# Approximate values from a learned model for possibly hypothetical materials

Ba1 Cu1 F1 S1 [#129], (100) surface, from the bulk band edges by ML-r2SCAN -> ionization potential 3.14 eV
Ba3 O9 Ti1 Zr2 [#12] by ML-r2SCAN+U and HSE06 -> electronic dielectric constant 4.60
Cl6 Li1 Pt1 Rb1 [#149] by ML-r2SCAN+rVV10 -> effective mass of holes 8.7 m₀
Al1 As6 Ba6 Bi3 Ca6 [#99], (001) surface by ML-r2SCAN+rVV10 -> ionization potential 2.52 eV
non-crystalline Al-Si-P-O (cation ratio Al:Si:P = 65:18:17) by ML-r2SCAN (remark: a learned potential made the glass) -> dielectric constant κ (static) 6.22
CoV/a-HfO2 interface, interfacial oxygen 4.5 nm⁻² by ML-r2SCAN (remark: a learned potential made the glass) -> ideal work of separation with unrelaxed surfaces 3.19 J/m2
W (110) in contact with ReB2 (10−10) (rhenium diboride type) by ML-r2SCAN+rVV10 (remark: this method failed a lab check) -> interface separation energy 5.77 J/m2
Ca4 F46 Ga10 S1 [#2] by ML-r2SCAN -> formation energy per atom -2.92 eV/atom
F6 Hg3 S2 Ti1 [#164] by ML-r2SCAN+U -> rigidity modulus 13.1 GPa
K2 O3 Pb1 [#36] by ML-r2SCAN -> electronic dielectric constant 3.44
Ga0.875In0.125Sb/InP, strained to GaAs (110) by ML-HSE06 + spin-orbit coupling (remark: this method failed a lab check) -> hole barrier from In0.125Ga0.875Sb into InP 1.43 eV
Ag1 Cu2 Y2 [#65], neutral copper monovacancy, Cu-rich conditions by ML-r2SCAN+rVV10 -> ΔE_f 0.80 eV